Surrogate-model predictions

formula & functional & remark & work of separation [J/m2] \\
\hline
CoAl(110) on LaAlO3(11−20) (rhombohedral perovskite structure) & ML-estimated r²SCAN+rVV10 & this method failed a lab check: a work of adhesion's change between two substrates & 1.33 \\